formula  space group  method  formation energy [eV atom⁻¹]
La2Rh3CuAl4  P-4m2  ML-DFT-r2SCAN  -0.78
Mg2HfF8  P21/c  ML-DFT-r2SCAN  -3.86